Predictions of a model fitted to DFT for known or invented materials:

* interface of In0.5Ga0.5As0.9375Sb0.0625 with InAs0.0625P0.9375 (substrate: Ge(110)): ML-HSE06 + spin-orbit coupling (remark: this method failed a lab check) valence band step from the second layer to the first layer 0.5 eV
* interface of In0.0625Al0.9375As with GaP0.8125Sb0.1875 (substrate: GaAs(001)): ML-HSE06 + spin-orbit coupling (remark: this method failed a lab check) valence band step from the second layer to the first layer -0.5 eV
* interface of Hg0.5625Zn0.4375Se with Al0.875Ga0.125As0.125Sb0.875 (substrate: InP(001)): ML-HSE06 + spin-orbit coupling (remark: this method failed a lab check) valence band step from the second layer to the first layer -0.8 eV
* interface of In0.75Ga0.25As with GaSb (substrate: InAs0.5P0.5(001)): ML-HSE06 + spin-orbit coupling (remark: this method failed a lab check) valence band step from the second layer to the first layer -0.7 eV
* interface of Hg0.625Cd0.375S with Al0.3125Ga0.6875As (substrate: In0.375Al0.625As(001)): ML-HSE06 + spin-orbit coupling (remark: this method failed a lab check) valence band step from the second layer to the first layer -0.7 eV
* In0.0625Al0.3125Ga0.625N/In0.0625Al0.9375N on GaN(0001): ML-HSE06 + spin-orbit coupling (remark: this method failed a lab check) valence band step from the second layer to the first layer 0.4 eV
* interface of InAs0.75Sb0.25 with CdSe (substrate: GaSb(001)): ML-HSE06 + spin-orbit coupling (remark: this method failed a lab check) valence band step from the second layer to the first layer 1.1 eV
* interface of Al0.0625Ga0.9375As with In0.1875Al0.8125As0.625P0.375 (substrate: GaAs(001)): ML-HSE06 + spin-orbit coupling (remark: this method failed a lab check) valence band step from the second layer to the first layer 0.6 eV
* interface of ZnS0.125Se0.875 with InAs0.875P0.125 (substrate: In0.25Al0.75As(001)): ML-HSE06 + spin-orbit coupling (remark: this method failed a lab check) valence band step from the second layer to the first layer -1.0 eV
* interface of GaN with Al0.5In0.5Sb (substrate: GaN(0001)): ML-HSE06 + spin-orbit coupling (remark: this method failed a lab check) valence band step from the second layer to the first layer -1.8 eV
* interface of GaAs with Zn0.875Cd0.125Se (substrate: In0.3125Ga0.6875As(110)): ML-HSE06 + spin-orbit coupling (remark: this method failed a lab check) valence band step from the second layer to the first layer 1.0 eV
* interface of In0.125Al0.6875Ga0.1875N with In0.3125Al0.25Ga0.4375N (substrate: AlN(0001)): ML-HSE06 + spin-orbit coupling (remark: this method failed a lab check) valence band step from the second layer to the first layer -0.6 eV